Properties predicted by machine learning for materials that may not exist

ML-DFT (r2SCAN) gives triclinic Ba4Zr2Nb2O13 (P1) a predicted band gap of 3.07 eV.
ML-r²SCAN+U gives monoclinic BiMnAsO6 (C2) (remark: without LO-TO splitting) a highest zone-center phonon frequency of 718 cm⁻¹.
ML-DFT (r2SCAN) predicts that amorphous Ta53Si28Y10Ti9 oxide (remark: a learned potential made the glass) has a formation energy of -3.01 eV/atom.
ML-DFT (r2SCAN) predicts that cubic TaAl(100) (Fd-3m) has a work function of 4.14 eV.
ML-r²SCAN+U and HSE06 predicts that orthorhombic LiMn2O(PO4)2 (Pnma) has a static dielectric constant of 9.0.
an ML model of a learned potential predicts that amorphous silicon aluminum oxynitride (Si0.63Al0.37O0.926N0.592) has a density of 2.77 g/cm³.
ML-DFT (r2SCAN) gives orthorhombic K2AgNbS4 (Fddd) a bulk modulus of 19.7 GPa.
ML-DFT (r2SCAN) gives monoclinic ThMn10Ge3Ir3C (Cm) a plasma frequency of 1.61 eV.
an ML model of the study of adsorption in HSE06+D4 (starting from r²SCAN's structures) predicts that cubic Ti3NbC4(100) (Pm-3m) has an adsorption energy of N by HSE06+D4 of 0.03 eV.
ML-DFT (r2SCAN) predicts that tetragonal Cs2KGdF6 (I4/m) has a shear modulus of 13.1 GPa.
ML-r²SCAN+rVV10 gives tetragonal Mg4Te3Se(102) (I-42m) an ionization potential of 6.11 eV.
ML-r²SCAN+U predicts that orthorhombic CaGeN2(110) (P212121) has a surface energy of 1.51 J/m².